Compound	Functional	Remark	Ideal work of separation [J m⁻²]
Pd(001) deposited on B-ended aluminium diboride-structured ZrB2(0001)	ML-r2SCAN+rVV10	this method failed a lab check	4.92
Rh(111) deposited on ilmenite-structured MgTiO3(0001)	ML-r2SCAN+rVV10	this method failed a lab check	0.97
Ru(0001) deposited on scheelite-structured CaMoO4(112)	ML-r2SCAN+rVV10	this method failed a lab check	1.07
Bi(0001) deposited on Ti-ended orthorhombic perovskite-structured CaTiO3(010)	ML-r2SCAN+rVV10	this method failed a lab check	0.42
Be(0001) on Ca-ended CaZrO3(010) (orthorhombic perovskite structure)	ML-r2SCAN+rVV10	this method failed a lab check	1.21
Ga(010) deposited on orthorhombic perovskite-structured CaSnO3(001)	ML-r2SCAN+rVV10	this method failed a lab check	1.55
Y(0001) deposited on thortveitite-structured Sc2Si2O7(110)	ML-r2SCAN+rVV10	this method failed a lab check	1.65
RuAl(110) deposited on Mo-ended tungsten carbide-structured MoC(0001)	ML-r2SCAN+rVV10	this method failed a lab check	4.88
Mo(110) on SrMoO4(112) (scheelite structure)	ML-r2SCAN+rVV10	this method failed a lab check	1.34
Ag(111) deposited on fluorite-structured CeO2(111)	ML-r2SCAN+rVV10	this method failed a lab check	0.88
Bi(0001) deposited on orthorhombic perovskite-structured CaTiO3(001)	ML-r2SCAN+rVV10	this method failed a lab check	0.35
Ir(111) deposited on Sn-ended 211 MAX-structured Ti2SnC(0001)	ML-r2SCAN+rVV10	this method failed a lab check	3.39